Estimated by a model fitted to DFT

With surrogate r2SCAN, we obtain for Fe on interstitial sites in charge state +2 in HfO2 in Pca21 (polar orthorhombic) an activation energy for migration of 2.64 eV.
With ML-estimated r2SCAN, we obtain for Cl_N + V_N complex in charge state +3 in Si2N2O in Cmc21 (orthorhombic) an activation energy for migration of 4.37 eV.
Calculations on iodine hopping via vacancies in SiC in P63mc (4H, on C's site, paired with a vacancy of C, charge -1) with ML-estimated r2SCAN yield a migration energy of 4.53 eV.